Machine-learning estimates, not calculations

- R-3m B13C2(0001) on P4/nmm LaOBr(001): ML-estimated r2SCAN+rVV10 (remark: this method failed a lab check: work of separation) work per unit area to separate the interface into two free surfaces 0.37 J m-2
- Pm-3n Mo3Ga(110) on Pnma Co2Si(001): ML-estimated r2SCAN+rVV10 work per unit area to separate the interface into two free surfaces 4.91 J m-2
- Fm-3m HfB12(110) on Pa-3 RuTe2(110): ML-estimated r2SCAN+rVV10 (remark: this method failed a lab check: work of separation) work per unit area to separate the interface into two free surfaces 2.04 J m-2
- fcc Au(111)/orthorhombic VB(010): ML-estimated r2SCAN+rVV10 work per unit area to separate the interface into two free surfaces 3.58 J m-2
- cubic FeSi(110)/cubic BeSe(110): ML-estimated r2SCAN+rVV10 work per unit area to separate the interface into two free surfaces 0.91 J m-2
- tetragonal Nb4N5(001)/orthorhombic antiperovskite Sr3SiO(010): ML-estimated r2SCAN+rVV10 (remark: this method failed a lab check: work of separation) work per unit area to separate the interface into two free surfaces 2.01 J m-2
- P63/mmc C(0001) on Pm-3m BaSnO3(100): ML-estimated r2SCAN+rVV10 (remark: this method failed a lab check: work of separation) work per unit area to separate the interface into two free surfaces 0.47 J m-2
- La(001) on BeAl2O4(100) (olivine structure): ML-estimated r2SCAN+rVV10 (remark: this method failed a lab check: a work of adhesion's change between two substrates) reversible work per unit area to separate the interface into two free surfaces 2.06 J m-2